A fitted model's guesses (not first-principles results):

When the Bi3CHf9MoN6(0001) surface (P63/mmc) is calculated with ML-r2SCAN, the surface energy γ is 0.10 J/m².

We ran ML-r²SCAN+rVV10 on the Cd7CuGdS8Se8Zn7(010) surface (Cm) and found that its surface energy γ is 0.58 J/m².